Learned estimates of DFT results for possibly hypothetical materials (not calculations)

Crystal; Symmetry; System; Functional; Result
MgCo2GeO6; C2/c, #15; -; ML-DFT (r2SCAN); Debye temperature of the mean phonon frequency 830 K
K12NaLiMg2P46; P3; -; ML-DFT (r2SCAN); largest longitudinal d 10 pC/N
Sc2Fe4CuB4; Fmmm; -; ML-DFT (r2SCAN); resistivity times mean free path along worst axis 28 ×10⁻¹⁶ Ω m²
Rb8As2Te; Immm, #71; -; ML-r2SCAN and r2SCAN+rVV10; ionic permittivity 7
C30H28N2O14Zn3; P-1; -; ML-r2SCAN+rVV10; gap slope with pressure -58 meV/GPa
ZrPdPtAu; P-6m2, #187; -; ML-DFT (r2SCAN); elastic constant (C33) 288 GPa
Pd2Co4O9F2; C2/m, #12; (112) face, from the bulk band edges; ML-DFT (r2SCAN); electron affinity 6.0 eV
LuMnSi2; Cmcm; -; ML-DFT (r2SCAN); transverse sound speed 3.3 km/s
La2CsPt2AgIn3; Amm2; -; ML-DFT (r2SCAN); resistivity times mean free path 23 ×10⁻¹⁶ Ω m²
fcc Pt(111)/zinc-blende AlSb(110); -; -; ML-r2SCAN+rVV10; interface dipole 1.4 eV
rhombohedral NiS(11-20)/fcc Ag(110); -; -; ML-r2SCAN+rVV10; shortest distance across 2.4 Å
Na2ScTiTe4; P2/m; -; ML-r2SCAN shifted to the HSE06 gap; refractive index at 589 nm 3.1